Surrogate-model predictions

monoclinic HfO2 (space group P21/c), Mo on Hf's site next to Ti on Hf's site; surrogate HSE; association energy ((Mo_Hf-Ti_Hf)^1+ formed from Mo_Hf^1+ + Ti_Hf^0, energy released on pairing): 0.07 eV
diamond cubic Si (space group Fd-3m), S on Si's site next to interstitial Fe; ML-estimated HSE; association energy (Fermi level at the valence band maximum, energy released on pairing): -0.22 eV
wurtzite ZnO, As_Zn-Li_i complex; ML-HSE; association energy (neutral pair from neutral constituents, energy released on pairing): -0.33 eV
wurtzite AlN (space group P63mc), C on N's site next to interstitial O; ML-predicted HSE; association energy (neutral pair from neutral constituents, energy released on pairing): 1.32 eV
theta-Al2O3, Zn_Al-Fe_i complex; ML-HSE; association energy (neutral pair from neutral constituents, energy released on pairing): 4.35 eV
bixbyite In2O3 (space group Ia-3), Si on In's site next to interstitial Fe; ML-HSE; association energy ((Si_In-Fe_i)^1+ formed from Si_In^1+ + Fe_i^0, energy released on pairing): 0.54 eV
monoclinic ZrO2 (space group P21/c), In on Zr's site next to Zn on Zr's site; ML-HSE; association energy ((In_Zr-Zn_Zr)^1+ formed from In_Zr^0 + Zn_Zr^1+, energy released on pairing): 0.86 eV
diamond-cubic Ge, As_Ge-Zn_Ge complex; surrogate HSE; association energy (neutral pair from neutral constituents, energy released on pairing): 1.62 eV
h-BN, P_B-Re_B complex; estimated HSE; association energy ((P_B-Re_B)^2- formed from P_B^1- + Re_B^1-, energy released on pairing): 1.57 eV
α-quartz GeO2 (space group P3121, No. 152), Na_Ge-C_i complex; estimated HSE; association energy ((Na_Ge-C_i)^1+ formed from Na_Ge^1- + C_i^2+, energy released on pairing): 4.02 eV
cubic diamond (C), V_C-N_i complex; ML-HSE; association energy (neutral pair from neutral constituents, energy released on pairing): 6.55 eV
4H-SiC, B_Si-Mg_Si complex; ML-predicted HSE; association energy ((B_Si-Mg_Si)^3- formed from B_Si^1- + Mg_Si^2-, energy released on pairing): -0.86 eV
HfZrO4 (space group Pc), Be on Hf's site next to Li on Zr's site, an ordered alloy; surrogate HSE; association energy ((Be_Hf-Li_Zr)^1+ formed from Be_Hf^1+ + Li_Zr^0, energy released on pairing): 1.64 eV
beta-Si3N4, Ca replacing Si next to a vanadium interstitial defect; estimated HSE; association energy (neutral pair from neutral constituents, energy released on pairing): 6.2 eV
hexagonal La2O3 (space group P-3m1), Al on La's site next to Se on O's site; ML-estimated HSE; association energy ((Al_La-Se_O)^6+ formed from Al_La^0 + Se_O^6+, energy released on pairing): 1.98 eV